All values below are estimates from a machine-learned model of what the named method would give, not calculations or measurements. Some random noise has been added.

We report the ML-DFT-HSE06 E_bind (neutral pair from neutral constituents, positive = bound) for In on Ge's site next to Nb on Si's site in zinc-blende SiGe (F-43m, an ordered alloy) as 1.1 eV.
The ML-DFT-HSE06 total association energy (energy released when the vacancy and all dopants come together, all species neutral) for a vacancy whose nearest neighbours include three Se and one As in diamond-cubic Ge (Fd-3m) is 8.14 eV.
For reference, the ML-DFT-HSE06 binding energy of the added interstitial for one hafnium atom in an interstitial position added to a dopant-vacancy complex of composition Be3V in diamond cubic silicon (Fd-3m, No. 227) (remark: all defects neutral) is about 2.7 eV.
If you need the trap binding energy (last interstitial only, all species neutral, positive if trapped) for the defect in diamond-cubic germanium (Fd3̄m) made by adding interstitial carbon to a vacancy with two Bi on neighbouring lattice sites, ML-DFT-HSE06 gives about 2.4 eV.
Within ML-DFT-HSE06, the binding energy (positive if they attract) (between neutral defects) for the H-Mg pair (H_i–Mg_Ge) in α-Ge comes to 2.47 eV.
ML-DFT-HSE06 | the complex formed by an iron substitutional on germanium and an arsenic substitutional on germanium in zincblende SiGe (ordered arrangement of the alloy atoms) | E_bind for neutral pair from neutral constituents (positive means attraction) | 1.18 eV
In the ML-DFT-HSE06 description of a substitutional nitrogen impurity neighboring molybdenum at an interstitial site in Ge, the binding energy (positive if they attract) (between neutral defects) is 2.8 eV.
